Estimated by a model fitted to DFT

We ran estimated r2SCAN+rVV10 on orthorhombic PdSe₂(001) covered by cubic Ti₃AlN(100) (remark: this method failed a lab check: work of separation) and found that its work of separation W_sep is 2.4 J m⁻².

We ran estimated r2SCAN+rVV10 on Pm-3m MgAg(110) on Fd-3m Si(111) (remark: this method failed a lab check: work of separation) and found that its work of separation W_sep is 2.4 J m⁻².